| formula | symmetry | case | theory | remark | result |
|---|---|---|---|---|---|
| crystalline HfNbC2 deposited on a-SiO2 | - | - | ML-r2SCAN | a learned potential made the glass | work of separation W_sep without relaxation 1.0 J/m² |
| Zn3Rb2SiAs4 | Ibam | - | ML-r2SCAN | - | ΔHf -0.5 eV/atom |
| In7Ge3 | I-4m2 | - | ML-r2SCAN | - | incompressibility 45 GPa |
| melt-quenched amorphous Ag41Ge28Si31 | - | - | ML-r2SCAN with HSE06's shift | a learned potential made the glass; this method failed a lab check | estimated Eg (Tauc) 0.8 eV |
| VGe53 | F-43m | - | ML-r2SCAN | - | ΔHf 0.0 eV/atom |
| ordered Cs0.5K0.5C | Pnma | H interstitial | an ML model of the study of a defect (r2SCAN, against HSE06's band edges) | further charges may be stable | defect formation energy (DFE) with EF at the center of the band gap, under defect-favoring growth conditions 1.1 eV |
| S in Cu at 750 K | - | - | ML-r2SCAN | - | Gibbs free energy of grain boundary segregation -0.9 eV |
| Al0.0625Ga0.9375As0.625P0.375/GaAs on Al0.375Ga0.625P(001) | - | - | ML-HSE06 + SOC | this method failed a lab check | CBO (GaAs − Al0.0625Ga0.9375As0.625P0.375) -0.1 eV |
| MoCr2MnAs2O12 | P1 | absolute temperature 300 K | ML-r2SCAN+U | - | isotope-pure lattice thermal conductivity (LTC) 8 W m⁻¹ K⁻¹ |
| Mn3CoO4 | I-42m | - | ML-r2SCAN | - | estimated band gap 0.3 eV |
| Y2MgFe10Si4 | Immm | - | ML-r2SCAN | - | ħω_p 2.5 eV |
| Hf2Pd3As | Cmc2_1 | - | ML-r2SCAN | - | incompressibility 161 GPa |
| Sr8As3PBr4 | R-3m | - | ML-HSE06 | - | estimated band gap 2.0 eV |
| KAg3Ge4Si6As12 | R3m | - | ML-r2SCAN+rVV10 | - | estimated band gap 0.4 eV |
| P4132 Nb3Al2C(110) on F-43m GaP(110) | - | - | ML-r2SCAN+rVV10 with HSE06 band edges | this method failed a lab check | electron barrier height 1.2 eV |
| K9Ba3Ga3PPt8 | R-3c | - | ML-r2SCAN | - | ħω_p 1.5 eV |